Output of a DFT surrogate for possibly hypothetical materials.

Compound; Symmetry; Functional; Result
rubidium aluminate (RbAlO2); R-3m; ML-HSE06; α_el 4.88 Å³ per formula unit
CoPSe4; P-42c; ML-r2SCAN+rVV10; shear-wave speed c_s 1.47 km s⁻¹